| Formula | Space group | Case | Functional | Remark | Result |
|---|---|---|---|---|---|
| rhombohedral Sr3GaO6 | #148 | - | ML-r²SCAN | - | plasma energy ħω_p 0.83 eV |
| monoclinic LiTlMgO3 | #15 | - | ML-r²SCAN | - | predicted band gap Eg 1.54 eV |
| rhombohedral ZnCuFe4O8 | #160 | - | ML-r2SCAN+U | - | conduction-band effective mass 2.69 m_0 |
| tetragonal GdTaGe | #129 | - | ML-r²SCAN | - | enthalpy of formation -0.66 eV per atom |
| Y–Ni–Ta glass (46 at.% Y, 38 at.% Ni and 16 at.% Ta) | - | - | ML-r²SCAN | a learned potential made the glass | formation energy relative to the pure elements -0.08 eV per atom |
| orthorhombic ErCuS2 | #62 | Mg on the Cu site | ML-HSE06 | further charges may be stable; 4f levels left out | ε(0/+1) − Ev 2.64 eV |
| Mn3ZrS5 | P2/c | (010) surface, from the bulk band edges | ML-r2SCAN+rVV10 | - | E_vac − E_VBM 5.28 eV |
| tetragonal CaReO4 | #88 | - | ML-r²SCAN | - | predicted band gap Eg 0.40 eV |
| triclinic pentafluorophenylsilver (AgC6F5) | #2 | (102)-oriented surface | ML-r2SCAN+rVV10 | - | specific surface energy 0.16 J/m^2 |
| aluminum silicon zirconium oxynitride glass (Al0.48Si0.37Zr0.15O1.012N0.499) | - | - | ML-r2SCAN+rVV10 | a learned potential made the glass | modulus of elasticity in tension 154 GPa |
| triclinic K3Zr3V2Cu9Se17 | #2 | - | ML-r²SCAN | - | static dielectric constant ε0 13.6 |
| triclinic Pb15WS24 | #1 | - | ML-r2SCAN+rVV10 | - | compression modulus 31.1 GPa |